{"compound": "SrPtZn2Ge (strontium platinum zinc germanide)", "space_group": "Imm2", "system": "(010) facet", "method": "ML-r2SCAN", "adsorption energy E_ads of S at the r2SCAN level [eV]": -1.85}
{"compound": "Fe2WO6 (iron tungsten oxide)", "space_group": "P42/mnm", "system": "(001) facet", "method": "an ML model of the study of adsorption in HSE06 (starting from r2SCAN's structures)", "HSE06 adsorption energy of H2O [eV]": -0.79}
{"compound": "(310) intermetallic La2Ni2Ag surface", "space_group": "P4/mbm", "method": "ML-BEEF-vdW, on RPBE's structures", "adsorption energy ΔE_O calculated with the BEEF-vdW functional [eV]": -2.23}
{"compound": "(10-10) intermetallic SmRh3 surface", "space_group": "P63/mmc", "method": "ML-RPBE", "Ead of H using RPBE [eV]": -0.66}